Output of a DFT surrogate for real and hypothetical materials:

We ran ML-r2SCAN on the Sr_Ca–Ca_Sr double antisite in SrCaGa4O8 (strontium calcium gallium oxide) in Imm2 (charge: 0) and found that its energy required to interchange two atoms on nearby lattice sites is 0.4 eV. When Ge and Si on each other's sites in Ge18Si5 in I-43m (charge: 0) is calculated with ML-r2SCAN, the energy required to interchange two atoms on nearby lattice sites is -0.1 eV. We ran ML-r2SCAN on the Ni_Zn–Zn_Ni double antisite in Nb8Zn3Ni3S22 (niobium zinc nickel sulfide) in Pm (charge: 0) and found that its energy required to interchange two atoms on nearby lattice sites is 0.1 eV. When the Mg_P–P_Mg double antisite in AgMgP2O7 in C2 (charge: 0) is calculated with ML-r2SCAN, the energy required to interchange two atoms on nearby lattice sites is 3.4 eV. When Al and In on each other's sites in In3AlO6 in Ia-3 (charge: 0) is calculated with ML-r2SCAN, the energy required to interchange two atoms on nearby lattice sites is 0.2 eV. We ran ML-r2SCAN on the Si_La–La_Si double antisite in La2Si2O7 (lanthanum disilicate) in C2/m (charge: 0) and found that its energy required to interchange two atoms on nearby lattice sites is 5.0 eV. When Cr and Ce on each other's sites in Ce3BeCrS7 in P63 (charge: 0) is calculated with ML-r2SCAN, the energy required to interchange two atoms on nearby lattice sites is 2.8 eV. We ran ML-r2SCAN+rVV10 on Sn and S on each other's sites in SnSeS in P3m1 (charge: 0) and found that its energy required to interchange two atoms on nearby lattice sites is 3.3 eV. When the Pd_Si–Si_Pd double antisite in SrPd2Si2 (strontium palladium silicide) in I4/mmm (charge: 0) is calculated with ML-r2SCAN, the energy required to interchange two atoms on nearby lattice sites is 1.0 eV. When the Fe_Al–Al_Fe double antisite in Ca3Al6Fe2Sb6As4 in Pm (charge: 0) is calculated with ML-r2SCAN, the energy required to interchange two atoms on nearby lattice sites is 0.8 eV. When paired Rh-on-Tb and Tb-on-Rh antisites in Tb5Rh19P12 (terbium rhodium phosphide) in P-62m (charge: 0) is calculated with ML-r2SCAN, the energy required to interchange two atoms on nearby lattice sites is 3.2 eV. We ran ML-r2SCAN on Y and Pd on each other's sites in YPd6Cu5 in Cmmm (charge: 0) and found that its energy required to interchange two atoms on nearby lattice sites is 1.9 eV. When the As_Ge–Ge_As double antisite in La4GeAs2Se in P2/m (charge: 0) is calculated with ML-r2SCAN+rVV10, the energy required to interchange two atoms on nearby lattice sites is -0.1 eV. We ran ML-r2SCAN on the Pd_Fe–Fe_Pd double antisite in intermetallic FePd6Al in Cmmm (charge: 0) and found that its energy required to interchange two atoms on nearby lattice sites is 0.3 eV. When the F_Ge–Ge_F double antisite in TiGeF6 in P-1 (charge: 0) is calculated with ML-r2SCAN, the energy required to interchange two atoms on nearby lattice sites is 2.7 eV. We ran ML-r2SCAN+rVV10 on the P_Si–Si_P double antisite in La4SiP2Se in P2/m (charge: 0) and found that its energy required to interchange two atoms on nearby lattice sites is -0.1 eV.